These calculated values have been blurred a little, so none is exact

| formula | space group | system | theory | binding energy (positive if they attract) (Fermi level at mid-gap) [eV] |
|---|---|---|---|---|
| monoclinic hafnium oxide | P2<sub>1</sub>/c, monoclinic | nearest-neighbor V<sub>O</sub>–V<sub>O</sub> pair | approximate HSE06 hybrid DFT | -1.24 |